Surrogate-model predictions

Formula, Functional, Remark, Work of separation [J/m²]
bcc W (100)/bcc K (111) interface, ML-predicted r²SCAN+rVV10, -, 0.98
Al (111) bonded to Sc2Si2O7 (110) (thortveitite type), ML-predicted r²SCAN+rVV10, this method failed a lab check: a work of adhesion's change between two substrates, 0.74
CsCl-type PrCd (100)/cubic SiGe (110) interface, ML-predicted r²SCAN+rVV10, this method failed a lab check: work of separation, 2.63
I-42d AgAlS2(101) on Fm-3m CsF(100), ML-predicted r²SCAN+rVV10, -, 0.46
trigonal Ta2C (01-11)/fcc Ni (111) interface, ML-predicted r²SCAN+rVV10, -, 4.29
cubic BaNbO3 (100)/cubic RuAl (100) interface, ML-predicted r²SCAN+rVV10, -, 4.65
hexagonal Zr5Al3C (0001)/trigonal BaMg2Bi2 (0001) interface, ML-predicted r²SCAN+rVV10, this method failed a lab check: work of separation, 2.36
P42/mnm FeGa3(001) on P4/nmm LaCuOS(001), ML-predicted r²SCAN+rVV10, -, 1.98